Crystal & Method & Remark & Young's modulus [GPa] \\
\hline
amorphous hafnium niobium tantalum oxide (Nb/(Hf+Nb+Ta) = 0.29, Ta/(Hf+Nb+Ta) = 0.18) & ML-r2SCAN+rVV10 & a learned potential made the glass & 112 \\
a-SiN$_{0.087}$ (density 1.993 g/cm³) & ML-r2SCAN+rVV10 & a learned potential made the glass & 95 \\
a-Sb-Te-Se-Si (29 at.% Te, 25 at.% Se and 10 at.% Si, balance Sb) & ML-r2SCAN+rVV10 & a learned potential made the glass & 18.8 \\
a-B-La-Y-O (cation ratio B:La:Y = 72:17:11) & ML-r2SCAN+rVV10 & a learned potential made the glass & 66 \\
amorphous hafnium indium phosphorus oxide (Hf$_{0.79}$In$_{0.14}$P$_{0.07}$O$_{1.965}$) & ML-r2SCAN+rVV10 & a learned potential made the glass & 133 \\
amorphous Ge31Si6Se63 & ML-r2SCAN+rVV10 & a learned potential made the glass & 18.2 \\
a-S-Te-Sb-Nb (26 at.% Te, 13 at.% Sb and 5 at.% Nb, balance S) & ML-r2SCAN+rVV10 & a learned potential made the glass & 18.8 \\
amorphous tantalum strontium oxide (Ta$_{0.87}$Sr$_{0.13}$O$_{2.305}$) & ML-r2SCAN+rVV10 & a learned potential made the glass & 85 \\
amorphous silicon zirconium boron oxide (Zr/(Si+Zr+B) = 0.18, B/(Si+Zr+B) = 0.1) & ML-r2SCAN+rVV10 & a learned potential made the glass & 61 \\
amorphous Si44Zn40P16 oxide & ML-r2SCAN+rVV10 & a learned potential made the glass & 63 \\
amorphous Si73Fe19B8 oxynitride with 41% N & ML-r2SCAN+rVV10 & a learned potential made the glass & 125 \\
Fe-Co-Ta-B amorphous alloy (24 at.% Co, 7 at.% Ta and 5 at.% B, balance Fe) & ML-r2SCAN & a learned potential made the glass; the modulus is about 15% above a fully relaxed glass's & 156 \\